# Machine-learning estimates for possibly hypothetical materials (not simulated directly)

At the ML-r²SCAN+rVV10 level, MnOS (P63mc, no. 186) shows a phonon free energy F_ph(298 K) of 34 meV atom⁻¹. According to ML-r²SCAN, ZrIn31RuO34 (P21/m, no. 11) has a phonon free energy F_ph(298 K) of 12 meV atom⁻¹.